Estimates for ideal, clean interfaces

surrogate r2SCAN+rVV10 gives P4132 Mo3Al2C(110) on P213 RuSi(110) (remark: this method failed a lab check: work of separation) a work of separation W_sep of 4.4 J m-2.

surrogate r2SCAN+rVV10 predicts that the Co(0001) (P63/mmc)/Gd2BiO2(103) (I4/mmm) interface has a work of separation W_sep of 2.1 J m-2.

surrogate r2SCAN+rVV10 predicts that the NbN(10-12) (P-6m2)/Mo2GaC(10-12) (P63/mmc) interface has a work of separation W_sep of 3.9 J m-2.

surrogate r2SCAN+rVV10 predicts that the LuMg(110) (Pm-3m)/MoGe2(001) (Pnma) interface has a work of separation W_sep of 3.2 J m-2.

surrogate r2SCAN+rVV10 predicts that Pnma SrSnO3(101) on Pna21 BiInO3(110) has a work of separation W_sep of 1.5 J m-2.

surrogate r2SCAN+rVV10 gives R-3 Mo3Te4(10-11) on Pm-3m Sr3SnO(100) a work of separation W_sep of 1.7 J m-2.

surrogate r2SCAN+rVV10 predicts that the Cu3Au(100) (Pm-3m)/CuSe2(010) (Pnnm) interface has a work of separation W_sep of 2 J m-2.

surrogate r2SCAN+rVV10 predicts that the SrMg2Sb2(0001) (P-3m1)/MoS2(0001) (R3m) interface has a work of separation W_sep of 0.4 J m-2.

surrogate r2SCAN+rVV10 predicts that the Pd16S7(110) (I-43m)/MgAg(110) (Pm-3m) interface has a work of separation W_sep of 2.6 J m-2.

surrogate r2SCAN+rVV10 gives the Hf3Si2(100) (P4/mbm)/Cu3Au(110) (Pm-3m) interface a work of separation W_sep of 3.5 J m-2.

surrogate r2SCAN+rVV10 predicts that the ZrC(100) (Fm-3m)/LaPd3(110) (Pm-3m) interface has a work of separation W_sep of 2.6 J m-2.

surrogate r2SCAN+rVV10 predicts that the TiGe2(111) (Fddd)/MgB2(10-10) (P6/mmm) interface has a work of separation W_sep of 2.3 J m-2.

surrogate r2SCAN+rVV10 gives the Cr3C2(101) (Pnma)/NiAl(110) (Pm-3m) interface a work of separation W_sep of 3.8 J m-2.

surrogate r2SCAN+rVV10 predicts that the NdPt2(100) (Fd-3m)/WSi2(001) (I4/mmm) interface has a work of separation W_sep of 3.5 J m-2.

surrogate r2SCAN+rVV10 predicts that I4/mmm In(101) on Pnna BiNbO4(010) (remark: this method failed a lab check: work of separation) has a work of separation W_sep of 0.9 J m-2.

surrogate r2SCAN+rVV10 gives the CuS(0001) (P63/mmc)/LaCrO3(110) (Pnma) interface (remark: this method failed a lab check: work of separation) a work of separation W_sep of 1.2 J m-2.

surrogate r2SCAN+rVV10 predicts that the SrMg(111) (Pm-3m)/RhTe(10-10) (P63/mmc) interface has a work of separation W_sep of 2 J m-2.

surrogate r2SCAN+rVV10 gives the Pd2Si(0001) (P-62m)/MoO2(100) (P21/c) interface a work of separation W_sep of 1.6 J m-2.

surrogate r2SCAN+rVV10 predicts that the CaSO4(100) (Cmcm)/SrMg2N2(0001) (P-3m1) interface has a work of separation W_sep of 0.7 J m-2.

surrogate r2SCAN+rVV10 gives R-3 NaBiO3(0001) on F-43m GaP(110) a work of separation W_sep of 0.3 J m-2.

surrogate r2SCAN+rVV10 predicts that the ScPd3(100) (Pm-3m)/TaN(10-10) (P-62m) interface has a work of separation W_sep of 3.7 J m-2.

surrogate r2SCAN+rVV10 predicts that the HfS3(001) (P21/m)/Ga2O3(01-12) (R-3c) interface has a work of separation W_sep of 0.4 J m-2.

surrogate r2SCAN+rVV10 gives P63/mmc Ti3Al(10-10) on P-62m Pd2Si(11-21) a work of separation W_sep of 3.9 J m-2.

surrogate r2SCAN+rVV10 predicts that the NiSi(001) (Pnma)/ScAlN2(110) (Pmc21) [wurtzite (10-10)] interface (remark: this method failed a lab check: work of separation) has a work of separation W_sep of 3.1 J m-2.

surrogate r2SCAN+rVV10 predicts that the LaSn3(110) (Pm-3m)/YPt2(110) (Fd-3m) interface has a work of separation W_sep of 2.5 J m-2.

surrogate r2SCAN+rVV10 predicts that the PrMg(110) (Pm-3m)/CaCN2(11-20) (R-3m) interface (remark: this method failed a lab check: work of separation) has a work of separation W_sep of 0.9 J m-2.

surrogate r2SCAN+rVV10 predicts that a W(110)/RuO2(101) stack (remark: this method has passed no lab check, and failed one on pairs that react) has a work of separation W_sep of 4.7 J m-2.

surrogate r2SCAN+rVV10 predicts that Ti(0001) on WB(110) (α-MoB structure) (remark: this method has passed no lab check, and failed one on pairs that react) has a work of separation W_sep of 5.1 J m-2.

surrogate r2SCAN+rVV10 predicts that the ThRh3(110) (Pm-3m)/Li2AgSb(110) (F-43m) interface (remark: this method failed a lab check: work of separation) has a work of separation W_sep of 2.6 J m-2.

surrogate r2SCAN+rVV10 predicts that the Ti(10-10) (P63/mmc)/Cu3Al(100) (Pmmn) interface has a work of separation W_sep of 3.6 J m-2.

surrogate r2SCAN+rVV10 gives a Cu3Au(111)/BaF2(111) stack (remark: this method failed a lab check: a work of adhesion's change between two substrates) a work of separation W_sep of 0.5 J m-2.

surrogate r2SCAN+rVV10 gives the ZrTe(10-10) (P-6m2)/Y2C3(100) (I-43d) interface a work of separation W_sep of 1.3 J m-2.